Output of a DFT surrogate (not calculations).

ML-r2SCAN+rVV10 gives the (1-10) RbH2V3O9 surface (space group P1) an E_surf of 0.33 J m-2.